Output of a DFT surrogate for possibly hypothetical materials (not first-principles results):

ML-r2SCAN with HSE06 band edges run on VSi2 on top of AlGaN2(10-10) (remark: this method failed a lab check) finished: φBn = 1.43 eV
an ML model of a dielectric-dependent hybrid + spin-orbit coupling run on YScO3/Sr0.5Pb0.5Zr0.25Sn0.75O3 on PbSnO3(001) (remark: this method failed a lab check) finished: Ev(YScO3) - Ev(Sr0.5Pb0.5Zr0.25Sn0.75O3) = -0.45 eV
ML-r2SCAN+rVV10 with HSE06 band edges run on TiO2(100) (P42/mnm) on an orthorhombic MgTe2O5(010) substrate finished: Ev(TiO2) - Ev(MgTe2O5) = -1.21 eV
ML-DFT-HSE06 run on CoCaB12O8N8 [Pc] finished: estimated band gap = 4.21 eV
ML-r2SCAN+rVV10 with HSE06 band edges run on rhombohedral CuAlO2(01-12) on a cubic Lu2Ti2O7(110) substrate finished: Ev(CuAlO2) - Ev(Lu2Ti2O7) = 2.22 eV
ML-HSE06 + spin-orbit coupling run on In0.1875Al0.5625Ga0.25Sb/GaAs0.0625Sb0.9375 on InAs(110) (remark: this method failed a lab check) finished: Ec(GaAs0.0625Sb0.9375) - Ec(In0.1875Al0.5625Ga0.25Sb) = -0.41 eV
ML-DFT-PBEsol run on ordered CaAs0.125P0.875Au [Pnma] finished: ρ(300 K) = 73 uOhm cm
ML-RPBE run on Al2 Ru11 Si9 [R-3m], (001) facet finished: ΔE_O (RPBE) = 0.21 eV
ML-DD-RSH-CAM with spin-orbit coupling run on Bi2 Mn1 S6 Sn1 [P-1] finished: estimated band gap = 1.19 eV
ML-DFT-r2SCAN run on Ca1 Cs1 Fe2 Si2 [Cmc21] finished: compression modulus = 29.7 GPa
ML-DFT-r2SCAN run on Ba1 Cs2 Pt5 Se8 [P-1] finished: compression modulus = 26.4 GPa
ML-r2SCAN with HSE06's shift run on amorphous P0.72Zr0.17Al0.11Ox (remark: a learned potential made the glass; this method failed a lab check) finished: estimated Tauc band gap = 6.00 eV
ML-r2SCAN with HSE06's shift run on amorphous Se0.67P0.18S0.15 (remark: a learned potential made the glass; this method failed a lab check) finished: estimated Tauc band gap = 1.61 eV
ML-r2SCAN+rVV10 run on La0.63W0.37 glass (2.252 g/cm3) (remark: a learned potential made the glass) finished: Young's modulus = 46.1 GPa
ML-DFT-HSE06 run on orthorhombic silver aluminate, H interstitial (remark: further charges may be stable) finished: (+1/0) thermodynamic transition level above the valence band edge = 2.35 eV
ML-DFT-r2SCAN run on B4 Mg1 Mn1 S10 Zr1 [P-1], 300 K finished: lattice thermal conductivity κ_pure of isotopically pure material = 2.56 W/(m·K)
ML-r2SCAN and r2SCAN+rVV10 run on Dy1 K1 Te2 [R-3m] finished: electronic dielectric constant = 5.99
ML-DFT-r2SCAN run on F2 Rb1 Tl1 [Fd-3m] (remark: without LO-TO splitting) finished: maximum zone-center phonon frequency (no LO-TO splitting) = 244 cm^-1
ML-DFT-r2SCAN run on Ag3 Sr1 [R-3m], (10-11) facet finished: WF = 2.74 eV
ML-r2SCAN+rVV10 run on Bi [R-3m], dilute Ni solute finished: solution energy E_sol (elemental solute reference) = 1.80 eV
ML-r2SCAN+rVV10 with HSE06 band edges run on Fe(110) on top of TiO2-terminated SrTiO3(001) (cubic perovskite type) finished: φBn = 0.23 eV
ML-r2SCAN+rVV10 with HSE06 band edges run on I4/m Ta4N5(100) on Fm-3m MgO(100) (remark: this method failed a lab check) finished: φBn = 2.40 eV
ML-DFT-r2SCAN run on Ni0.71Zr0.2Al0.09 glass (remark: a learned potential made the glass; the modulus is about 15% above a fully relaxed glass's) finished: Young's modulus = 117 GPa
ML-r2SCAN+rVV10 with HSE06 band edges run on monolayer MoTe2 on Ga(010) (remark: this method failed a lab check) finished: φBn = 0.55 eV
an ML model of the study of adsorption in HSE06 (starting from r2SCAN's structures) run on Cd5 Cu1 U3 [P63/mcm], (10-10) facet finished: hybrid-DFT (HSE06) adsorption energy for *H = -0.46 eV
ML-r2SCAN with HSE06 band edges run on HfNi2Si2 on top of AlN(000-1) (remark: this method failed a lab check) finished: φBn = 2.14 eV
ML-DFT-r2SCAN run on Bi2Ta6O19 [P63/mcm] finished: compression modulus = 170 GPa
ML-DFT-HSE06 run on SrHg2(BO3)2 [I4/mcm] finished: electronic dielectric constant = 3.41
ML-r2SCAN with HSE06's shift run on amorphous Hf0.56Al0.34Zr0.1Ox (remark: a learned potential made the glass; this method failed a lab check) finished: estimated Tauc band gap = 5.52 eV
ML-r2SCAN+rVV10 with HSE06 band edges run on palmierite-type Sr3V2O8(01-12) on an orthorhombic La3TaO7(100) substrate, fit 2 finished: Ev(Sr3V2O8) - Ev(La3TaO7) = -1.52 eV
ML-DFT-HSE06 run on ordered Ge0.25Si0.75 [I-42d], N substituting for Ge (remark: further charges may be stable) finished: (+1/0) thermodynamic transition level above the valence band edge = 0.24 eV
ML-DFT-r2SCAN run on Ba1 O5 Pt1 Y2 [P4/mbm] finished: average linear thermal expansion coefficient at 300 K = 11.2 ×10⁻⁶ K⁻¹